Task: estimate the ML-r2SCAN with HSE06 band edges result for a niobium-on-lanthanum antisite defect in monoclinic lanthanum orthoniobate (LaNbO4) (space group C2/c) (Δμ at the growth limit of lowest defect ΔHf) (remark: further charges may be stable).
Answer: defect formation energy E^f for a mid-gap Fermi level 0.4 eV

Task: estimate the ML-HSE06+D3 result for monoclinic CuAg3TeSe (space group P2_1).
Answer: estimated band gap Eg 0.5 eV

Task: estimate the ML-r2SCAN+rVV10 result for the GaP (111)A (F-43m)/HfZrO4 (001) (P2_1) [ferroelectric hafnia (100)] interface (remark: this method failed a lab check).
Answer: ideal work of separation (W_sep) 1.2 J/m^2

Task: estimate the ML-DFT-HSE06 result for monoclinic LiCl2·2H2O (space group C2/c).
Answer: ε∞ 2.4

Q: What does ML-DFT-HSE06 give for Nb3VCuAg3W3O21 (space group P-31c)?
A: The estimated band gap Eg is 1.8 eV.

Task: estimate the ML-DFT-r2SCAN result for the (010) surface of K4P4O8V4H4·2H2O (space group C2/c).
Answer: surface energy 0.3 J/m^2

Task: estimate the ML-r2SCAN+rVV10 result for melt-quenched amorphous Si-Ca-O (cation ratio Si:Ca = 61:39) (remark: a learned potential made the glass).
Answer: mass density (ρ) 2.7 g/cm³

Q: What does ML-DFT-r2SCAN give for a (251)-oriented surface of orthorhombic Sn5V2Nb4 (space group Ibam)?
A: The surface energy is 1.5 J/m^2.